Estimates, from a fitted model

For each compound: ML-estimated fundamental gap [electron volts]; ML-estimated Debye temperature [K]
CaZn2Sb1.98As0.02, 0.26 230
Rb1.6Cs0.4SnBr3Cl3, 3.2 130
Al4 Cd1 Se7, 3.2 250
Cs1 Pd1, 1.7 110
SmB65.95C0.05, 0.9 1200
Ca2.26Gd1.74Bi3, 0.22 180
Lu0.78Nd0.22AsO4, 5.5 420
KSc0.6Tb0.4S2, 3.3 330
Rb0.1Na0.9BiS2, 1.0 230
Er0.96Fe0.04MgGaO4 (R-3m), 4.3 510
Bi1 Br1 Fe2 O8 P2, 2.6 360
NdWN3, 1.3 400
Cd1 In1 Sb1 Se1 (R3m), 0.65 190
Li0.2Zn0.8Ga1.53Ge0.47N3, 3.0 590
Ag2 Cd1 Ge1 Se4, 1.4 180
Hg1 K2 S2, 2.8 170
RbNbFe4GeO11, 2.0 430
KGeErS3, 2.4 240
Al0.18Yb0.82VO4, 3.7 440
Ru1 Se1 Te1, 0.57 360
La2Zr1.8Ru0.2O7, 2.4 480
Ga1.2Cu0.23Se2.77, 1.5 230
Sn0.93Li0.07S, 1.2 220
La1.88Bi0.12S3, 2.4 290